non-crystalline Hf–Zn–Si–O (22.5 at.% Hf, 8.7 at.% Zn, 5.1 at.% Si and 63.8 at.% O) by ML-r2SCAN with HSE06's shift (remark: a learned potential made the glass; this method failed a lab check) -> predicted Tauc optical gap 5.28 eV